Values estimated by a neural network for possibly hypothetical materials (not first-principles results)

ML-r2SCAN meta-GGA predicts that Sm₃B₃Sb₄O₁₈ (space group P2₁3, no. 198) has an average electron effective mass of 1.02 m0.